Surrogate-model predictions

orthorhombic Cu2SnTe3 (010)/orthorhombic GeS (100) interface | surrogate r²SCAN+rVV10 (remark: this method failed a lab check: work of separation) | work of separation: 0.3 J m⁻²
Pm-3m CuAu3(100) on Fm-3m NiSi2(111) | surrogate r²SCAN+rVV10 | work of separation: 2.64 J m⁻²
Pm-3m RuAl(110) on Pnma Ni2Si(001) | surrogate r²SCAN+rVV10 | work of separation: 4.2 J m⁻²
orthorhombic RuB2 (110)/cubic CaSe (100) interface | surrogate r²SCAN+rVV10 (remark: this method failed a lab check: work of separation) | work of separation: 0.94 J m⁻²
I4/mmm TaNi2(112) on Fm-3m InTe(110) | surrogate r²SCAN+rVV10 | work of separation: 2.39 J m⁻²
hexagonal Nb2AlC (0001)/tetragonal NbAs (101) interface | surrogate r²SCAN+rVV10 | work of separation: 4.16 J m⁻²
Fm-3m Li2S(111) on P-3m1 La2O2S(0001) | surrogate r²SCAN+rVV10 | work of separation: 1.32 J m⁻²
Be(0001) on TiSi(001) (FeB structure) | surrogate r²SCAN+rVV10 (remark: this method has passed no lab check, and failed one on pairs that react) | work of separation: 2.46 J m⁻²
face-centered cubic Pb (100)/tetragonal Ag2BaGeS4 (001) interface | surrogate r²SCAN+rVV10 (remark: this method failed a lab check: work of separation) | work of separation: 0.53 J m⁻²
hexagonal MgB2 (0001)/FeB-type ZrGe (001) interface | surrogate r²SCAN+rVV10 | work of separation: 3.39 J m⁻²
hexagonal Zr (0001)/orthorhombic HfSi2 (021) interface | surrogate r²SCAN+rVV10 | work of separation: 3.82 J m⁻²
cubic GaP (110)/rhombohedral KErS2 (0001) interface | surrogate r²SCAN+rVV10 | work of separation: 0.27 J m⁻²
cubic NbRuSb (110)/tetragonal Cu2ZnGeS4 (110) interface | surrogate r²SCAN+rVV10 | work of separation: 1.64 J m⁻²
orthorhombic Ir2Si (001)/face-centered cubic Pt (100) interface | surrogate r²SCAN+rVV10 | work of separation: 4.11 J m⁻²
hexagonal AuSn (0001)/A15 Nb3Au (111) interface | surrogate r²SCAN+rVV10 | work of separation: 3.48 J m⁻²
cubic YPt3 (110)/B3 BeTe (110) interface | surrogate r²SCAN+rVV10 (remark: this method failed a lab check: work of separation) | work of separation: 2.17 J m⁻²
hexagonal MnSb (10-10)/delafossite PtCoO2 (01-12) interface | surrogate r²SCAN+rVV10 | work of separation: 1.79 J m⁻²
3C-Ag (100)/hexagonal SrAg5 (0001) interface | surrogate r²SCAN+rVV10 | work of separation: 2.13 J m⁻²
Fm-3m Au(111) on F-43m TaRuSb(100) | surrogate r²SCAN+rVV10 (remark: this method failed a lab check: work of separation) | work of separation: 2.52 J m⁻²
Pm-3m HoTl(100) on Fm-3m PaN(100) | surrogate r²SCAN+rVV10 | work of separation: 2.25 J m⁻²
rhombohedral PdCoO2 (01-12)/L12 NbRh3 (111) interface | surrogate r²SCAN+rVV10 | work of separation: 2.92 J m⁻²
Pnma GdAlO3(100) on Cmc21 Gd3GaO6(110) | surrogate r²SCAN+rVV10 | work of separation: 1.99 J m⁻²
shcherbinaite-structured V2O5 (001)/Hf (0001) interface | surrogate r²SCAN+rVV10 (remark: this method failed a lab check: a work of adhesion's change between two substrates) | work of separation: 4.64 J m⁻²
orthorhombic ThS2 (100)/cubic GeTe (100) interface | surrogate r²SCAN+rVV10 | work of separation: 0.38 J m⁻²